Surrogate-model predictions for real and hypothetical materials (not calculations):

At the ML-DFT (r2SCAN) level, Bi1 Pd2 Y1 (No. 156) shows a G-modulus of 28 GPa.
At the ML-DFT (r2SCAN) level, In1 Rh5 Zn4 (No. 123) shows a G-modulus of 83 GPa.
According to ML-DFT (PBEsol), PuZr5Si4N2 (P4/nmm) has a G-modulus of 92 GPa.
According to ML-DFT (r2SCAN), Ba1 Mg6 Sr6 (No. 71) has a G-modulus of 10 GPa.
According to ML-DFT (r2SCAN), As3 Fe2 Si1 (No. 115) has a G-modulus of 62 GPa.
At the ML-DFT (r2SCAN) level, Bi2 Mn1 Ni3 Sb2 (No. 42) shows a G-modulus of 35 GPa.
According to ML-DFT (r2SCAN), Ba7 Be4 O26 Pb1 Ti7 (No. 8) has a G-modulus of 63 GPa.
According to ML-DFT (r2SCAN), Mg6ZrIr2Rh3 (P-62m) has a G-modulus of 50 GPa.
According to ML-DFT (r2SCAN), Ge1 Pb4 Sb1 Te2 (No. 10) has a G-modulus of 22 GPa.
According to ML-r2SCAN+U, CsMn2CuSn2Mo2O14 (C2/m) has a G-modulus of 25 GPa.
According to ML-r2SCAN+U, C2 O7 Sc2 (No. 150) has a G-modulus of 36 GPa.
According to ML-DFT (r2SCAN), RbTaP2 (Pbca) has a G-modulus of 13 GPa.
At the ML-DFT (r2SCAN) level, C8 Nb3 Y6 (No. 162) shows a G-modulus of 100 GPa.
According to ML-DFT (r2SCAN), Al1 B24 Ga5 Mo12 Ta6 (No. 25) has a G-modulus of 174 GPa.
According to ML-DFT (r2SCAN), Ge4 Mo15 Os1 Pt1 W16 (No. 1) has a G-modulus of 133 GPa.
At the ML-DFT (r2SCAN) level, Ru6 Ti1 Y2 (No. 12) shows a G-modulus of 49 GPa.